Estimates from a network trained on simulations for possibly hypothetical materials

formula & space group & theory & B_0 [GPa] \\
\hline
Cu2InSrAsS6 & P42/nmc, no. 137 & ML-r2SCAN+rVV10 & 53 \\